Predictions of a model fitted to DFT (not first-principles results):

VGe2 on InAs(001) by ML-r2SCAN with HSE06 band edges (remark: this method failed a lab check) → electron barrier height -0.41 eV
Rh3Se8/Si (100) contact, with Pt segregation by ML-r2SCAN with HSE06 band edges (remark: this method failed a lab check) → electron barrier height 0.46 eV
PtZn on Si(111), with segregated Sb by ML-r2SCAN with HSE06 band edges (remark: this method failed a lab check) → electron barrier height 0.49 eV
NiZn/CdTe (001) contact by ML-r2SCAN with HSE06 band edges (remark: this method failed a lab check) → electron barrier height 0.34 eV
VCoSi on Si(001), with segregated Ag by ML-r2SCAN with HSE06 band edges (remark: this method failed a lab check) → electron barrier height 0.58 eV
ZrRh3/GaP (110) contact by ML-r2SCAN with HSE06 band edges (remark: this method failed a lab check) → electron barrier height 1.18 eV
Ta3Sn on GaN(0001) by ML-r2SCAN with HSE06 band edges (remark: this method failed a lab check) → electron barrier height 0.48 eV
YZn12 on CdZnTe2(001) by ML-r2SCAN with HSE06 band edges (remark: this method failed a lab check) → electron barrier height 0.48 eV